Q: What does ML-r2SCAN give for Mg6RhCu2 in P-3m1?
A: The modulus of rigidity (G) is 31.2 GPa.

Q: What does ML-PBEsol give for a (21-30) slab of Hf3GeB4 in P-6m2?
A: The work function φ is 3.80 eV.

Task: estimate the ML-r2SCAN with HSE06 band edges result for Mg_Lu in Lu4Hf3O12 in P-1 (at the defect's most favorable μ limit) (remark: further charges may be stable).
Answer: ΔHf (EF = E_VBM + Eg/2) -0.06 eV

Q: What does ML-r2SCAN+rVV10 give for Nb-Bi-O glass (cation ratio Nb:Bi = 56:44) (remark: a learned potential made the glass)?
A: The dens. is 6.30 g/cm³.

Task: estimate the ML-r2SCAN result for Li6CuAl4O10 in P-1 (at a temperature of 300 K).
Answer: lattice thermal conductivity without isotope scattering 8.9 W/m-K

Task: estimate the ML-r2SCAN result for KNaSiS2O in R3.
Answer: estimated bandgap 4.04 eV

Q: What does ML-r2SCAN+U give for V_O^{×} in Sr4Mn3S2O15 in P21/c (oxygen chemical potential at its upper limit)?
A: The defect formation energy is 2.19 eV.

Task: estimate the ML-r2SCAN result for a (301) slab of CeScSi in I4/mmm.
Answer: work function φ 3.18 eV